1. Fe₂Cr₂O₉ [C2/m, #12]: ML-r²SCAN+U and HSE06 high-frequency dielectric constant 4.53
2. MgSnO₃ (magnesium metastannate) [Pnma, #62]: ML-r²SCAN high-frequency dielectric constant ε_∞ (r2SCAN) 3.79
3. NaSrCaMg2AlN4 [P2/m]: ML-r²SCAN high-frequency dielectric constant ε_∞ (r2SCAN) 4.98
4. S₂H₁₂F₆Sb₂O₆P₂U₂ [P1̄, #2]: ML-HSE high-frequency dielectric constant 3.04